Estimated by a model fitted to DFT

ML-estimated r2SCAN predicts that substitutional Zn on the Si sublattice diffusing with a Si vacancy in fluorite-type NiSi2 has a migration barrier of 1.98 eV.

ML-HSE06 gives the C_Ga-O_i pair in wurtzite GaN (remark: shallow levels aren't counted) a transition level below conduction band (+1/-1) of 1.1 eV.

surrogate HSE06 predicts that W on Be's site next to interstitial Cu in bromellite (BeO) has a binding energy (attraction positive) for W_Be(+2) + Cu_i(+2) → W_Be–Cu_i(+4) of -2.23 eV.

surrogate HSE06 predicts that S on O's site next to Sb on Si's site in α-quartz SiO2 has a stabilization energy of the pair in S_O(+2) + Sb_Si(+1) + h⁺ → S_O–Sb_Si(+4) of -0.46 eV.